Estimates from a network trained on simulations for known or invented materials (not simulated directly).

formula; theory; remark; W_sep [J/m2]
W(110) on SrMoO4(001) (scheelite structure); ML-r²SCAN+rVV10; this method failed a lab check; 1.58
TiAl(101) on NbC(001) (rock salt structure); ML-r²SCAN+rVV10; this method failed a lab check; 2.80
Pt(111)/C-terminated Ti3AlC(001) stack; ML-r²SCAN+rVV10; this method failed a lab check; 4.77
Pd(001) on Li2O(111) (antifluorite structure); ML-r²SCAN+rVV10; this method failed a lab check; 0.96
Ni(111)/C49-type TiSi2(001) stack; ML-r²SCAN+rVV10; this method failed a lab check; 4.33
Fe(110)/Mo5Si3(101) stack; ML-r²SCAN+rVV10; this method failed a lab check; 4.46
Sb(0001)/corundum-type Al2O3(11−20) stack; ML-r²SCAN+rVV10; this method failed a lab check; 0.35
Cu(111)/Ca-terminated CaZrO3(010) stack; ML-r²SCAN+rVV10; this method failed a lab check; 1.03
CuZn(110)/LaOCl(001) stack; ML-r²SCAN+rVV10; this method failed a lab check; 0.30
Re(0001)/graphite-type C(0001) stack; ML-r²SCAN+rVV10; this method failed a lab check; 0.79
Rh(001) on Li2O(110) (antifluorite structure); ML-r²SCAN+rVV10; this method failed a lab check; 1.56
Pt(001)/B-terminated AlB2(0001) stack; ML-r²SCAN+rVV10; this method failed a lab check; 4.66
Re(0001)/BaF2(110) stack; ML-r²SCAN+rVV10; this method failed a lab check; 0.49
Ag(111)/ZrC(001) stack; ML-r²SCAN+rVV10; this method failed a lab check; 1.68
Ag(001)/SrMoO4(001) stack; ML-r²SCAN+rVV10; this method failed a lab check; 0.52
Pb(111)/BaO(110) stack; ML-r²SCAN+rVV10; this method failed a lab check; 0.84
Sc(0001)/WO3(010) stack; ML-r²SCAN+rVV10; this method failed a lab check; 4.44
Mg(0001) on PbWO4(101) (scheelite structure); ML-r²SCAN+rVV10; this method failed a lab check; 0.57
Na(110) on Sr-ended SrHfO3(101) (orthorhombic perovskite structure); ML-r²SCAN+rVV10; this method failed a lab check; 0.57
CoAl(110)/Nb2O5(111) stack; ML-r²SCAN+rVV10; this method failed a lab check; 1.27
Sn(100)/Al-terminated AlB2(0001) stack; ML-r²SCAN+rVV10; this method failed a lab check; 1.17
Fe(110)/Ti-terminated Ti2SC(0001) stack; ML-r²SCAN+rVV10; this method failed a lab check; 4.59
Rh(111)/TaN-terminated Ta2N(−12−11) stack; ML-r²SCAN+rVV10; this method failed a lab check; 5.09
Zn(0001)/Mo2C(111) stack; ML-r²SCAN+rVV10; this method failed a lab check; 2.68
Zn(0001)/B-terminated Ta2B(001) stack; ML-r²SCAN+rVV10; this method failed a lab check; 2.46
Pb(001)/rutile-type GeO2(100) stack; ML-r²SCAN+rVV10; this method failed a lab check; 0.43
Ba(110)/Ta2O5(111) stack; ML-r²SCAN+rVV10; this method failed a lab check; 1.67
Ir(111)/V-terminated SrVO3(001) stack; ML-r²SCAN+rVV10; this method failed a lab check; 1.74
NiAl(110)/BAs(110) stack; ML-r²SCAN+rVV10; this method failed a lab check; 1.90
Al3Sc(111)/NbO(110) stack; ML-r²SCAN+rVV10; this method failed a lab check; 2.71
Mo(110)/LaB6(111) stack; ML-r²SCAN+rVV10; this method failed a lab check; 3.20
Ir(001)/ZnF2(100) stack; ML-r²SCAN+rVV10; this method failed a lab check; 0.92